* Y3Cu2Ga3 intermetallic (space group Cmcm): ML-r²SCAN plasma frequency 2.92 eV
* 1L PdS2 in contact with Tl(0001): ML-r²SCAN+rVV10 with HSE06 band edges (remark: this method failed a lab check) ΦBn 0.43 eV